Estimates, from a fitted model

For each compound: ML-estimated lattice contribution to the thermal conductivity [W/(m K)]; ML-estimated coefficient of thermal conductivity [W/(m K)]; ML-estimated enthalpy of formation [eV/atom]; ML-estimated bulk modulus K [GPa]; ML-estimated shear modulus [gigapascals]
Bi$_3$S$_7$SbSn (No. 164): 0.8, 0.69, -0.37, 38.8, 21.2
Cd<sub>2</sub>YSb<sub>2</sub>: 1.8, 2.1, -0.54, 49.2, 24.9
KZnRe3As7P: 3.4, 2.8, -0.21, 90, 53
RhNiSb: 4.4, 24, -0.39, 160, 55
TiInRu2: 9, 29, -0.47, 207, 93
B0.31CeGe0.69Pt3: 2.5, 8, -0.92, 146, 55
In<sub>2</sub>Rb<sub>3</sub>As<sub>3</sub>: 1.0, 1.4, -0.50, 22.3, 10.5
MgLa<sub>2</sub>S<sub>4</sub>: 1.8, 1.5, -2.24, 67, 31.6
BeSr<sub>2</sub>Sb<sub>2</sub>: 1.7, 1.7, -0.83, 41.7, 24.6
Bi<sub>2</sub>CaSr<sub>2</sub>: 1.2, 1.2, -1.01, 31.1, 17.6
S$_3$SbSi: 2.0, 1.6, -0.55, 23.6, 13.4
Tb<sub>4</sub>AlSbWS<sub>11</sub>: 1.0, 0.9, -1.60, 63, 29.7
Co<sub>2</sub>AlSrAs<sub>3</sub>: 4.1, 6.9, -0.62, 77, 42.4
CuSb<sub>2</sub>Te: 1.9, 2.2, -0.11, 44.4, 20.6
AsSb2Te: 0.9, 1.0, -0.08, 43.1, 20.6
Sc5GeO5: 7.3, 7.2, -3.11, 138, 74
Ba<sub>2</sub>Ga<sub>4.95</sub>In<sub>0.05</sub>As<sub>5</sub>: 1.8, 1.6, -0.72, 46.9, 29.1
CuZnAs: 1.8, 8, -0.17, 81, 29.4
RuNiBi6: 1.0, 4.1, -0.01, 55, 17.7
Ce2AgPd2: 2.0, 8, -0.64, 73, 22.5
TlGeTe3: 0.53, 0.46, -0.18, 24.1, 10.9
TaSnFe: 5.9, 10, -0.08, 147, 69
La<sub>0.89</sub>Fe<sub>3.84</sub>Ni<sub>0.16</sub>Sb<sub>12.02</sub>: 1.4, 1.7, -0.22, 91, 59
CuCdSbSe<sub>3</sub>: 0.9, 0.76, -0.38, 40.4, 16.9
Be$_2$Sb$_2$Yb: 6.5, 5.1, -0.45, 59, 32.8
Nb<sub>0.85</sub>CoRh<sub>0.1</sub>Sb<sub>0.9</sub>: 3.8, 5.1, -0.34, 147, 68
Ca<sub>0.6</sub>Yb<sub>0.4</sub>Mg<sub>2</sub>Bi<sub>2</sub>: 1.9, 1.9, -0.61, 37.6, 23.2
Ce<sub>0.91</sub>Co<sub>0.8</sub>Sb<sub>11.97</sub>Ru<sub>3.2</sub>: 1.6, 1.8, -0.32, 95, 54
FeSe<sub>0.95</sub>S<sub>0.05</sub>: 3.7, 3.8, -0.37, 33.5, 20.2
LuNi<sub>0.84</sub>Co<sub>0.16</sub>Sb: 3.7, 2.7, -0.88, 104, 61
BaSe<sub>4</sub>Sm<sub>2</sub>: 1.8, 1.2, -2.23, 53, 27.3
cubic CoV<sub>0.96</sub>C<sub>0.04</sub> (P2<sub>1</sub>3, #198): 20, 18, -0.20, 217, 75